1. Zr-Ni compound Zr2Ni (I4/mcm): ML-r2SCAN shear modulus of elasticity 18.7 GPa
2. BaAl11Si24Ru28Au (Cmcm): ML-r2SCAN shear modulus of elasticity 110 GPa
3. HfP4Ga12 (P-1): ML-r²SCAN+U shear modulus of elasticity 36.5 GPa
4. Y2PtSn2 (Pmm2): ML-r2SCAN shear modulus of elasticity 36.4 GPa
5. STa14Nb8Bi4 (P4/mmm): ML-r2SCAN shear modulus of elasticity 32.2 GPa
6. Hf6In2Co10Si2C (P1): ML-r2SCAN shear modulus of elasticity 97 GPa
7. C9H12O8Zn (P-1): ML-r²SCAN+rVV10 shear modulus of elasticity 10.8 GPa
8. rubidium gallium telluride RbGaTe2 (C2/c): ML-r²SCAN+rVV10 shear modulus of elasticity 8.0 GPa
9. InZr2Te4 (C2/m): ML-r2SCAN shear modulus of elasticity 15.8 GPa
10. Nb-Cu-Rh compound Nb6CuRh (Pm-3): ML-r2SCAN shear modulus of elasticity 83 GPa
11. NbMoPS2 (Pnma): ML-r2SCAN shear modulus of elasticity 35.4 GPa
12. Sc-Ru-Au compound Sc3RuAu2 (P4/mmm): ML-r2SCAN shear modulus of elasticity 48.7 GPa
13. Y3Tm6TiV2O18 (Cmmm): ML-r²SCAN+U+rVV10 shear modulus of elasticity 81 GPa
14. C9H4OF4 (P1): ML-r²SCAN+rVV10 shear modulus of elasticity 5.6 GPa
15. rubidium yttrium hafnium sulfide Rb2Y2HfS6 (C2/m): ML-r²SCAN+rVV10 shear modulus of elasticity 24.4 GPa
16. thallium titanium sulfide TlTiS (P-3m1): ML-r²SCAN+rVV10 shear modulus of elasticity 27.6 GPa